Estimates from a network trained on simulations for possibly hypothetical materials (not calculations).

amorphous Ti85Si15 oxide was studied in ML-r2SCAN (remark: a learned potential made the glass), where its dielectric constant κ (static) equals 23.
Within ML-r2SCAN, glassy B$_{60}$C$_{19}$O$_{21}$ (mass density 1.909 g cm⁻³) (remark: a learned potential made the glass) is found to have a dielectric constant κ (static) of 9.
Within ML-r2SCAN, glassy 43Ga$_2$O$_3$-37.4In$_2$O$_3$-6.5Al$_2$O$_3$-13.1ZnO (mol%) (remark: a learned potential made the glass) is found to have a dielectric constant κ (static) of 13.
amorphous Al52Si22Lu17Ba9 oxide was studied in ML-r2SCAN (remark: a learned potential made the glass), where its dielectric constant κ (static) equals 9.
Within ML-r2SCAN, glassy 31.1Ga$_2$O$_3$-48.5GeO$_2$-20.5In$_2$O$_3$ (mol%) (remark: a learned potential made the glass) is found to have a dielectric constant κ (static) of 12.
Within ML-r2SCAN, glassy Al$_{0.4}$Ba$_{0.36}$Si$_{0.24}$O$_{0.576}$N$_{0.576}$ (remark: a learned potential made the glass) is found to have a dielectric constant κ (static) of 12.
glassy 46.5Al$_2$O$_3$-28.9B$_2$O$_3$-14SiO$_2$-10.5CaO (mol%) was studied in ML-r2SCAN (remark: a learned potential made the glass), where its dielectric constant κ (static) equals 6.5.
Within ML-r2SCAN, glassy 83.1HfO$_2$-6.2La$_2$O$_3$-6.2Al$_2$O$_3$-4.5SiO$_2$ (mol%) (remark: a learned potential made the glass) is found to have a dielectric constant κ (static) of 18.
glassy 71ZrO$_2$-18.3Ga$_2$O$_3$-10.7GeO$_2$ (mol%) was studied in ML-r2SCAN (remark: a learned potential made the glass), where its dielectric constant κ (static) equals 18.
Within ML-r2SCAN, glassy Sb$_4$Sr$_{50}$Se$_{46}$ (remark: a learned potential made the glass) is found to have a dielectric constant κ (static) of 15.
glassy As$_{30}$Si$_{10}$Te$_{31}$Se$_{29}$ was studied in ML-r2SCAN (remark: a learned potential made the glass), where its dielectric constant κ (static) equals 14.
Within ML-r2SCAN, glassy Y$_{0.55}$La$_{0.45}$O$_{1.39}$N$_{0.073}$ (remark: a learned potential made the glass) is found to have a dielectric constant κ (static) of 22.
glassy Sb$_{46}$Ge$_{14}$Se$_{40}$ was studied in ML-r2SCAN (remark: a learned potential made the glass), where its dielectric constant κ (static) equals 29.
glassy P$_{26}$Se$_{74}$ was studied in ML-r2SCAN (remark: a learned potential made the glass), where its dielectric constant κ (static) equals 10.
glassy 62.1SiO$_2$-20.7B$_2$O$_3$-17.2Al$_2$O$_3$ (mol%) was studied in ML-r2SCAN (remark: a learned potential made the glass), where its dielectric constant κ (static) equals 4.3.
amorphous Sn43Hf42In15 oxide was studied in ML-r2SCAN (remark: a learned potential made the glass), where its dielectric constant κ (static) equals 16.
glassy 58.5ZnO-35.1GeO$_2$-6.4Al$_2$O$_3$ (mol%) was studied in ML-r2SCAN (remark: a learned potential made the glass), where its dielectric constant κ (static) equals 11.
Within ML-r2SCAN, glassy 47.5In$_2$O$_3$-33.3BaO-12.5Ga$_2$O$_3$-6.7Al$_2$O$_3$ (mol%) (remark: a learned potential made the glass) is found to have a dielectric constant κ (static) of 14.
glassy 81.4SiO$_2$-13Nb$_2$O$_5$-5.6CaO (mol%) was studied in ML-r2SCAN (remark: a learned potential made the glass), where its dielectric constant κ (static) equals 6.2.
Within ML-r2SCAN, glassy Sb$_{36}$Hf$_{29}$Se$_{35}$ (remark: a learned potential made the glass) is found to have a dielectric constant κ (static) of 25.
Within ML-r2SCAN, glassy 56ZrO$_2$-30GeO$_2$-14SiO$_2$ (mol%) (remark: a learned potential made the glass) is found to have a dielectric constant κ (static) of 14.
glassy 28.7Al$_2$O$_3$-52.9SiO$_2$-18.4Nb$_2$O$_5$ (mol%) was studied in ML-r2SCAN (remark: a learned potential made the glass), where its dielectric constant κ (static) equals 8.
Within ML-r2SCAN, glassy 62.3SiO$_2$-29.9Al$_2$O$_3$-7.8MgO (mol%) (remark: a learned potential made the glass) is found to have a dielectric constant κ (static) of 5.9.
amorphous Si42Ti50B8 at 2.881 g/cm³ was studied in ML-r2SCAN (remark: a learned potential made the glass), where its dielectric constant κ (static) equals 18.
glassy Al$_{0.53}$Si$_{0.28}$Nb$_{0.19}$O$_{1.495}$N$_{0.223}$ was studied in ML-r2SCAN (remark: a learned potential made the glass), where its dielectric constant κ (static) equals 9.
Within ML-r2SCAN, amorphous Ge53Zr30In17 oxide (remark: a learned potential made the glass) is found to have a dielectric constant κ (static) of 13.
Within ML-r2SCAN, glassy S$_{57}$Se$_{43}$ (remark: a learned potential made the glass) is found to have a dielectric constant κ (static) of 5.8.
Within ML-r2SCAN, amorphous La36Sr37Si27 oxide (remark: a learned potential made the glass) is found to have a dielectric constant κ (static) of 15.
glassy 65ZnO-35WO$_3$ (mol%) was studied in ML-r2SCAN (remark: a learned potential made the glass), where its dielectric constant κ (static) equals 12.
Within ML-r2SCAN, glassy Ag$_{16}$Ge$_{21}$Sb$_{21}$Se$_{42}$ (remark: a learned potential made the glass) is found to have a dielectric constant κ (static) of 25.
Within ML-r2SCAN, glassy 90.5Al$_2$O$_3$-9.5MgO (mol%) (remark: a learned potential made the glass) is found to have a dielectric constant κ (static) of 9.
Within ML-r2SCAN, glassy 50SiO$_2$-50ZnO (mol%) (remark: a learned potential made the glass) is found to have a dielectric constant κ (static) of 7.4.